Crystal, Space group, Case, Functional, Remark, Result
Ta/AlGaN2 (0001) interface, -, -, ML-DFT-r2SCAN, -, interfacial energy -0.4 J m-2
CaNb4O18Sb4Zn, #8, -, ML-DFT-HSE06, -, estimated energy gap 3.5 eV
BL NiTl2S4, -, -, ML-r2SCAN+rVV10, this method failed a lab check, work of separation 0.38 J m-2
ordered MgSn0.5Ge0.5N2, #31, aluminum replacing magnesium, ML-DFT-HSE06, further charges may be stable, transition level ε(+1/0) measured from the VBM 2.7 eV